Approximate values from a learned model (not simulated directly).

ML-PBEsol with spin–orbit coupling run on SnNiNb (F-43m, No. 216) finished: resistivity at 300 K = 88 μΩ cm
ML-r2SCAN run on AlTi4Si7 (I-4m2, No. 119) finished: formation energy = -0.56 eV per atom